Approximate values from a learned model (not simulated directly):

Zr substituting for Y (Zr_Y) in AlY₃O₆ (Cmc2₁) (growth conditions most conducive to defect formation) was studied in ML-r²SCAN with HSE06 band edges (remark: further charges may be stable), where its defect formation energy E^f for a mid-gap Fermi level equals -0.74 eV.
Within ML-DD-RSH-CAM with spin-orbit coupling, Sc₂KS₄ (P1̄) is found to have an estimated band-gap energy of 3.09 eV.
The (021) surface of NbLiO₃ (P2₁/c) was studied in ML-r²SCAN, where its IP equals 7.74 eV.
Within ML-HSE06, AmCuOS (P4/nmm) is found to have an estimated band-gap energy of 1.08 eV.
Zn2ThO4 (P4322) was studied in ML-r²SCAN, where its αV/3 at room temperature equals 8.2 ppm/K.
amorphous Al50Au34Ba16 oxide was studied in ML-r²SCAN+rVV10 (remark: a learned potential made the glass), where its energy of formation ΔEf equals -2.54 eV atom⁻¹.
MgIn2O4 (P4122) was studied in ML-r²SCAN, where its optical dielectric constant equals 3.91.
the 3C-SiC(001)–TaS₂ interface was studied in ML-r²SCAN with HSE06 band edges (remark: this method failed a lab check), where its electron injection barrier equals 0.02 eV.
Within ML-r²SCAN, the (314) surface of Zn₄N₃ (I4/mmm) is found to have a surface energy γ of 0.67 J m-2.
Ni₂Fe₂Ta₃Mg₂Sr₂Sb₅S₂ (I4̄m2) was studied in ML-r²SCAN, where its estimated band-gap energy equals 0.00 eV.
Within ML-r²SCAN+rVV10, MgSr₃SiS₂ (I2₁2₁2₁) is found to have a compression modulus of 45.0 GPa.
Within ML-r²SCAN, Sr6NiIr4Pd7 (C2/m) is found to have a free-carrier plasma frequency of 2.30 eV.
A missing Te atom (v_Te) in LuLiTe₂ (R3̄m) was studied in ML-HSE06 (remark: further charges may be stable), where its (+/0) defect level above the top of the valence band equals 1.47 eV.
Within ML-r²SCAN, ScBiS₃ (P2) is found to have a static relative permittivity of 30.2.
Al₆CsSi₂F₂₇ (C2) was studied in ML-r²SCAN, where its compression modulus equals 38.7 GPa.
a β-W(111)/BaSrTi₂O₆(100) [perovskite (110)] junction was studied in ML-r²SCAN+rVV10 (remark: this method failed a lab check), where its work per unit area to separate the interface into two free surfaces equals 2.43 J m-2.
Within ML-r²SCAN, a-Al₂O₃ with a Ti₃Mg metal gate (remark: a learned potential made the glass; this method failed a lab check) is found to have a Φm,eff of 3.48 eV.
Within ML-r²SCAN, the (312̄) surface of Eu₂BP (C2/m) is found to have a surface energy γ of 0.60 J m-2.
Within ML-r²SCAN with HSE06 band edges, P substituting for S (P_S) in ordered CdSe₀.₇₅S₀.₂₅ (I4̄2m) (growth conditions most conducive to defect formation) (remark: further charges may be stable) is found to have a defect formation energy E^f for a mid-gap Fermi level of 1.01 eV.
Al₆ZnOs₄Si (P2) was studied in ML-r²SCAN, where its high-frequency dielectric constant ε∞ (r2SCAN) equals 19.2.
Within ML-GW (G0W0 from r²SCAN), CoAgSiS₄ (I4̄) is found to have an estimated band-gap energy of 1.20 eV.
Bi₆O₅F₈ (P1) was studied in ML-r²SCAN, where its optical dielectric constant equals 4.10.
Within ML-r²SCAN, NiEuTe₂ (Cmcm) is found to have a free-carrier plasma frequency of 2.41 eV.
a Li(110)/tetragonal GeO₂(110) junction was studied in ML-r²SCAN+rVV10 (remark: this method failed a lab check), where its work per unit area to separate the interface into two free surfaces equals 2.69 J m-2.